Surrogate-model predictions

{"compound": "orthorhombic Fe3Al2Si4(001)/tetragonal Zr3Te(101) stack", "method": "ML-r2SCAN+rVV10", "work of separation [J/m²]": 3.5}
{"compound": "cubic GeTe(100)/cubic CrN(100) stack", "method": "ML-r2SCAN+rVV10", "work of separation [J/m²]": 0.8}
{"compound": "fcc Cu(110)/cubic LuNiSb(110) stack", "method": "ML-r2SCAN+rVV10", "remark": "this method failed a lab check: work of separation", "work of separation [J/m²]": 2.7}
{"compound": "tetragonal Ba2CaWO6(110)/orthorhombic PbZrO3(001) stack", "method": "ML-r2SCAN+rVV10", "work of separation [J/m²]": 2.7}
{"compound": "AgMg(110) bonded to RhSi(110) (FeSi type)", "method": "ML-r2SCAN+rVV10", "remark": "this method has passed no lab check, and failed one on pairs that react", "work of separation [J/m²]": 2.3}
{"compound": "MoSi2-type TaNi2(001)/half-Heusler YNiSb(100) stack", "method": "ML-r2SCAN+rVV10", "remark": "this method failed a lab check: work of separation", "work of separation [J/m²]": 3}
{"compound": "cubic GeTe(100)/tetragonal MgF2(100) stack", "method": "ML-r2SCAN+rVV10", "work of separation [J/m²]": 0.2}
{"compound": "cubic LaH2(110)/perovskite PrScO3(100) stack", "method": "ML-r2SCAN+rVV10", "remark": "this method failed a lab check: work of separation", "work of separation [J/m²]": 1.3}
{"compound": "cubic ScAl3(110)/rhombohedral BiFeO3(11-20) stack", "method": "ML-r2SCAN+rVV10", "remark": "this method failed a lab check: work of separation", "work of separation [J/m²]": 3.3}
{"compound": "α-MoB(001)/antiperovskite Ti3AlC(100) stack", "method": "ML-r2SCAN+rVV10", "work of separation [J/m²]": 4.2}
{"compound": "Pm-3n Mo3Ga(110) on Pnma LaLuO3(001)", "method": "ML-r2SCAN+rVV10", "remark": "this method failed a lab check: work of separation", "work of separation [J/m²]": 2.1}
{"compound": "Pm-3m Ni3Si(100) on Im-3m Cr(100)", "method": "ML-r2SCAN+rVV10", "work of separation [J/m²]": 4.2}